None of the values below was calculated or measured; each is a machine-learned estimate of what the named method would yield. Some random noise has been added.

The best-site segregation energy (interface minus semiconductor interior) obtained with ML-predicted r2SCAN for VIr (relaxed from COD 2310206) on Si (100) with Ta at an interstitial site at the interface (remark: an idealized interface) is -2.7 eV.
According to ML-predicted r2SCAN, the dopant segregation energy (positive if the dopant prefers the semiconductor interior to every interface site) for the Ta (bcc)/Si (110) interface with one Pt atom in an interstitial position (remark: an idealized interface) equals -2.8 eV.
Method: ML-predicted r2SCAN; property: segregation energy (minimum dopant energy over interface sites minus its energy within the semiconductor); structure: interstitial Na at the interface of Si (100) with an overlayer of Tl (hcp) (remark: an idealized interface); value: -1.8 eV.
The ML-predicted r2SCAN number for the segregation energy (final minus initial energy as the dopant leaves the semiconductor interior for the best interface site) of the HfN/SiGe (110) heterointerface hosting one O atom in an interstitial position (remark: an idealized interface) is -2.08 eV.
The segregation energy per dopant atom that ML-predicted r2SCAN assigns to the Mg_Si substitutional defect where a-ScTaO₄ meets SiGe (100) (remark: an idealized interface; a learned potential made the glass) is -1.9 eV.
In this work, the best-site segregation energy for one B atom in an interstitial position at the plane of contact between V₅Si₃ (relaxed from COD 1539602) and SiGe (110) (remark: an idealized interface) at the ML-predicted r2SCAN level is -3.8 eV.
System: the S_Si substitutional defect at the interface between a-HfO₂ and Si (100) (remark: an idealized interface; a learned potential made the glass); functional: ML-predicted r2SCAN; dopant segregation energy: about -0.9 eV.
The interface segregation energy obtained with ML-predicted r2SCAN for the Mo₃Si/Si (111) interface with In at a site normally held by Si (remark: an idealized interface) is about -1.1 eV.
